Estimates, from a fitted model

For each compound: ML-estimated enthalpy of formation from the elements [eV/at.]; ML-estimated mean atomic volume [Å^3]; ML-estimated thermal conductivity [W/(m K)]; ML-estimated Debye temperature [K]; ML-estimated bulk modulus [GPa]
Na2H2Se2PdCl10 | -0.90 23 0.79 166 13
PbPd2 [No. 227] | -0.32 17.5 19.1 182 120
K2SnO2 | -1.61 22 1.82 249 26
NaK2P | -0.42 31 1.45 254 20
Ga0.21Fe2.79O4 | -1.71 10.3 6.8 534 190
Ce2MnO3 | -3.15 14.9 3.69 364 120
Na2FeF4 | -2.79 12.6 2.26 411 59
Ca3Cr6Si2O16 | -2.81 10.7 3.66 632 160